Estimated by a model fitted to DFT

The Sn-on-Si substitution next to the In_Zr substitutional defect in zircon (ZrSiO4) was studied in surrogate HSE06 (remark: shallow levels aren't counted), where its 0/-1 level relative to the VBM equals 0.55 eV.
Interstitial oxygen beside substitutional aluminum on the hafnium sublattice in monoclinic HfO2 was studied in estimated HSE06, where its neutral binding energy equals 1.27 eV.
The nearest-neighbour pair of Zn on the Zr sublattice and substitutional Fe on the Zr site in Hf0.5Zr0.5O2 in hafnia's polar orthorhombic form, with Hf and Zr in alternate (001) planes was studied in ML-predicted HSE06, where its stabilization energy of the pair in Fe_Zr(+1) + Zn_Zr(+1) → Fe_Zr–Zn_Zr(+2) equals 0.29 eV.
Within ML-estimated HSE06, a complex of substitutional Ti on the In sublattice and Zn at an In site in CuAu-I ordered InGaAs2 (an ordered alloy) is found to have a pair binding energy (Ti_In(+1) + Zn_In(-1) → Ti_In–Zn_In(0)) of 0.25 eV.
Within ML-predicted r2SCAN, interstitial carbon diffusion in ZnTe (F-43m) (zinc-blende, charge -1) is found to have a migration barrier of 0.64 eV.
A nearest-neighbor pair of rhenium at a carbon site and indium at a carbon site in 4H-SiC was studied in estimated HSE06, where its pair binding energy at total charge +4 equals -0.08 eV.
Within estimated HSE06, an As_Sr substitution paired with Y on the Ti site in tetragonal SrTiO3 (remark: shallow levels aren't counted) is found to have a +2/0 charge-state transition energy above the VBM of 1.47 eV.
Within ML-predicted HSE06, interstitial F directly beside the Sr-on-Al substitution in zinc-blende AlAs is found to have an association energy for Sr_Al(-1) + F_i(+1) → Sr_Al–F_i(0) of 0.93 eV.
The Y-on-Ga substitution directly beside a single Y atom replacing Ga in wurtzite GaN was studied in ML-HSE06, where its reaction energy gain for Y_Ga(0) + Y_Ga(0) → Y_Ga–Y_Ga(0) equals -0.11 eV.
The O_Zn-Zn_Ga pair in crystalline InGaZnO4, with Ga and Zn ordered in rows was studied in ML-HSE06, where its pair binding energy (O_Zn(+2) + Zn_Ga(-1) → O_Zn–Zn_Ga(+1)) equals 1 eV.
Within ML-estimated HSE06, a single K interstitial immediately neighbouring the Si vacancy in hafnon (HfSiO4) is found to have a binding energy (positive if they attract) (between neutral defects) of 7.57 eV.
Cu on Al's site next to a vacancy of Al in alpha-Al2O3 was studied in ML-HSE06 (remark: shallow levels aren't counted), where its ε(-2/-3) above the valence band maximum equals 2.06 eV.